- orthorhombic SrZrO₃ (SZO) in Pbam, no. 55, (011) slab, from the bulk band edges: ML-r²SCAN IP 5.8 eV
- orthorhombic TiWB in Cmcm, no. 63, (150) slab: ML-r2SCAN+rVV10 γ_surf 3.5 J/m²
- Ba3Al6Si2O16 in P1, at 300 K: ML-r²SCAN isotopically pure κph 1.7 W/m·K
- orthorhombic ScNb₂Cu₃Al₃ in Amm2, no. 38: ML-r²SCAN shear modulus μ 85 GPa
- aluminum silicon yttrium tantalum oxide glass (Si/(Al+Si+Y+Ta) = 0.3, Y/(Al+Si+Y+Ta) = 0.18, Ta/(Al+Si+Y+Ta) = 0.12): ML-r²SCAN (remark: a learned potential made the glass) predicted E_gap (incl. tail states) 4.2 eV
- P63/mmc C(0001) on Pnma LaScO3(100): ML-r2SCAN+rVV10 with HSE06 band edges (remark: this method failed a lab check) n-type Schottky barrier 3.8 eV
- monoclinic Li₂Sn₆O₁₃ in C2/m, no. 12: ML-r2SCANh (remark: without LO-TO splitting) maximum zone-center phonon frequency (no LO-TO splitting) 762 1/cm
- Se-Hf-As glass (28 at.% Hf and 9 at.% As, balance Se): ML-r2SCAN+rVV10 (remark: a learned potential made the glass) energy of formation ΔEf -1.2 eV/atom
- monoclinic CsRbSn₂P₂ in C2, no. 5: ML-r²SCAN ion-clamped dielectric constant 7.6
- cubic Al (aluminum) in P4₁32, no. 213, dilute-limit Ca incorporation: ML-r²SCAN solution energy relative to the elemental solute 0.1 eV
- 1L-PtTe₂ supported on Re(0001): ML-r2SCAN+rVV10 with HSE06 band edges (remark: this method failed a lab check) n-type Schottky barrier 0.9 eV
- bilayer ZrSSe: ML-r2SCAN+rVV10 (remark: this method failed a lab check) work of separation W_sep 0.28 J/m²
- 1L-ZrS₃ supported on Au(110): ML-r2SCAN+rVV10 ideal work of separation (unrelaxed) 0.7 J/m²
- tetragonal ScRh₄Zn₈ in I4/mmm, no. 139: ML-r²SCAN formation energy -0.5 eV/atom
- tetragonal ZnGa₂SiSb₄ in I4̄, no. 82, C(Sb): ML-HSE (remark: further charges may be stable) acceptor ionization energy (-1/0) 0.0 eV
- orthorhombic Sr₂LaO₃ in Immm, no. 71: ML-r²SCAN formation energy -3.0 eV/atom
- tetragonal Li₂InGaTe₄ in I4̄, no. 82, (110) slab: ML-r2SCAN+rVV10 IP 5.7 eV
- RhGeTe3 in R-3, As on Te's site, in the growth that favours it most: ML-r2SCAN+rVV10 with HSE06 band edges (remark: further charges may be stable) defect formation energy with EF halfway between the VBM and CBM 0.8 eV
- Hf2CP in R-3m, (01-18) surface: ML-r²SCAN E_ads(O) from r2SCAN -0.8 eV
- ZrRh₃(110)/Ta₂C(101̄0), fit 2: ML-r2SCAN+rVV10 (remark: this method failed a lab check) W_sep 5.7 J/m²
- rhombohedral CdHfN₂ in R3̄m, no. 166, (101̄4) slab: ML-r²SCAN γ_surf 1.1 J/m²
- rhombohedral LiAsF₆ (lithium hexafluoroarsenate) in R3̄, no. 148, Hᵢ: ML-HSE (remark: further charges may be stable) acceptor ionization energy (-1/0) 6.1 eV
- diamond(100)/PtSn interface: ML-r2SCAN with HSE06 band edges (remark: this method failed a lab check) n-type Schottky barrier 4.6 eV
- YOF(011̄2) on a ZnTe(100) substrate: ML-r2SCAN+rVV10 with HSE06 band edges valence band step from ZnTe to YOF -3.7 eV